Predictions of a model fitted to DFT for possibly hypothetical materials.

When Sc4Ru5Sn [P4/mmm] is calculated with ML-r2SCAN, the estimated energy band gap is 0.00 eV.